Predictions of a model fitted to DFT for possibly hypothetical materials (not simulated directly).

[ML-DFT (PBEsol)] Pd6Ag5Zn [P2/m, No. 10]: resistivity at 300 K = 3.2 μΩ cm
[ML-r2SCAN meta-GGA] SmPtP [P63/mmc, No. 194]: resistivity at 300 K = 42 μΩ cm
[ML-r2SCAN meta-GGA] Sc5Sn2Te2 [Cmce]: resistivity at 300 K = 115 μΩ cm
[ML-r2SCAN meta-GGA] Hf3Ni2SbPd4Pt9 [Fm-3m, No. 225]: resistivity at 300 K = 42 μΩ cm
[ML-r2SCAN meta-GGA] Ca16Si2Pd6N7 [I4/mmm]: resistivity at 300 K = 49 μΩ cm
[ML-DFT (PBEsol)] SmThMn3Ge5W3 [Pmn21, No. 31]: resistivity at 300 K = 155 μΩ cm
[ML-PBEsol + SOC] Cs10Ta6Co3Ge6B6 [Cm, No. 8]: resistivity at 300 K = 88 μΩ cm
[ML-PBEsol + SOC] HfNb2N [Cmc21, No. 36]: resistivity at 300 K = 41 μΩ cm